crystal & symmetry & system & functional & remark & result \\
\hline
cubic V$_3$Ge (100)/orthorhombic FeSe$_2$ (101) Schottky contact & - & - & ML-r2SCAN+rVV10 with HSE06 band edges & this method failed a lab check & n-type SBH 1.00 eV \\
Zn4Si & P4/nmm & (113) surface & an ML model of the study of adsorption in HSE06 (starting from r2SCAN's structures) & - & H adsorption energy (HSE06) 0.08 eV \\
NaAu8Ga14 & I4/mmm & (001) surface & ML-r2SCAN+rVV10 & - & work function Φ 3.05 eV \\
Hf$_5$Si$_3$/Si (001) Schottky contact, with interfacial Pt & - & - & ML-r2SCAN with HSE06 band edges & this method failed a lab check & n-type SBH 0.43 eV \\
intermetallic Os$_5$Al$_3$ & P4/mmm & (114) surface & ML-r²SCAN & - & work function Φ 4.94 eV \\
Ra$_5$Sb$_3$F & I4/mcm & migration of the F vacancy, ion charge: -1, path: the easiest & ML-HSE06 on a learned potential's paths & - & barrier height for migration 2.02 eV \\
MnV(SbO$_4$)$_2$ & P1 & - & ML-r2SCAN+U & - & G-modulus 77 GPa \\
amorphous Ta59Te41 oxide & - & - & ML-r2SCAN+rVV10 & a learned potential made the glass & E$_{form}$ -2.30 eV per atom \\
aeschynite-type CaNb$_2$O$_6$ & - & - & ML-HSE06 & - & static dielectric constant 43.6 \\
intermetallic BaAgAl & P2$_1$3 & - & ML-r²SCAN & - & E$_{form}$ -0.29 eV per atom \\
calcium lead selenide (CaPbSe$_2$) & P2$_1$3 & - & ML-r2SCAN+rVV10, quasi-harmonic to first order & - & r2SCAN-calculated average linear thermal expansivity at T = 300 K 16.6 10⁻⁶/K \\
intermetallic Hf$_2$Co$_2$Al & Cmmm & - & ML-PBEsol & - & electron-phonon resistivity at 300 K 30.8 μΩ cm \\